Estimates, from a fitted model

# ML-estimated highest Raman-active frequency [cm⁻¹]; ML-estimated Young modulus [GPa]; ML-estimated θ_D [K]; ML-estimated modulus of rigidity [GPa]; ML-estimated fusion temperature [K]
Ba2Zn(OF)2, 480 92 310 35 1500
Ca0.95Fe0.05O, 382 180 630 75 2500
K4CrPt2Cl15, 365 19.9 170 7.8 720
CoHgO2, 662 104 260 39 1500
Cs6MnCl8, 194 20.0 150 8.0 840
Nb3NO6, 966 206 490 77 1800
Ca4Ti5Si4O22, 1005 184 610 71 1700
Co0.6In0.4N, 690 166 400 62 1400
TaCo2B2, 742 420 520 160 2000
Sr4SnP5As, 391 72 290 30 1400
K2NaSc0.98V0.02F6, 518 62 400 25 1200
Tm2SiP2O10, 1174 176 540 70 1700
SrLaYO4, 605 143 410 57 2300